Machine-learning estimates, not calculations

monoclinic HfO₂, I dopant on an O site neighboring vanadium at an interstitial site / ML-estimated DFT-HSE06 (remark: shallow levels aren't counted) / (+3/+2) thermodynamic transition level above the valence band edge: 2.89 eV
β-Si3N4 (space group P63/m), complex of Zn at a Si site and a Cr atom at an interstitial site / surrogate HSE06 / complex binding energy, Zn_Si(-1) + Cr_i(+1) → Zn_Si–Cr_i(0): 3.16 eV
beta-Ga2O3 (space group C2/m), Ge on Ga's site next to interstitial Mn / ML-predicted HSE06 / binding energy of the neutral pair: 0 eV
GaN, Mn_i^+3, wurtzite / surrogate r2SCAN / activation energy for migration: 1.33 eV
zinc-blende InP, substitutional Al on the In sublattice next to a Mn_i interstitial / ML-estimated HSE06 / binding energy (positive if they attract) (between neutral defects): 0.12 eV
zinc-blende GaAs, 1NN complex of P on the Ga sublattice with the P-on-Ga substitution / estimated HSE06 (remark: shallow levels aren't counted) / location of ε(+2/0) above the valence band edge: 0.95 eV
wurtzite AlN, interstitial Cr beside a missing N atom / ML-estimated HSE06 / binding energy of the +4 complex: -1.14 eV
3C-SiC, complex of substitutional B on the Si site and one Sn atom in place of a host Si atom at nearest-neighbour separation / ML-estimated HSE06 / energy released by the reaction B_Si(0) + Sn_Si(0) → B_Si–Sn_Si(0): 0.23 eV
2H-WSe2 (space group P63/mmc), C on Se's site next to interstitial vanadium (V, which isn't a vacancy) / ML-predicted hybrid DFT (HSE06) / binding energy (positive if they attract) (Fermi level at the valence band's top): 1.26 eV
zinc-blende GaSb, +1 state of P substituting Ga and migrating via a Ga vacancy / estimated r2SCAN / migration barrier: 1.89 eV
silicon, single O atom replacing Si in the first coordination shell of the S_Si substitutional defect / ML-predicted HSE06 / pair binding energy for a Fermi level at the valence band's top: 1.77 eV
SiGe, ordered as zinc blende (the real alloy is random), Ag_Si-As_Si complex / ML-predicted HSE06 / binding energy for E_F pinned at the conduction band's bottom: 0.61 eV
ZrSiO4 (space group I41/amd), Mg_Zr-W_Zr pair / ML-HSE06 (remark: shallow levels aren't counted) / E(0/-1) − E_VBM: 3.64 eV
2H-MoS2, W-on-Mo substitution and the Ba_Mo substitutional defect side by side / surrogate HSE06 / pair binding energy for a Fermi level at the valence band's top: 0.15 eV
zinc-blende CdTe, P interstitial with charge -1 / ML-estimated r2SCAN / energy barrier for diffusion (excluding formation): 0.71 eV
α-quartz SiO2, P on Si's site next to Sb on Si's site / ML-HSE06 (remark: shallow levels aren't counted) / transition level above valence band (0/-2): 6.65 eV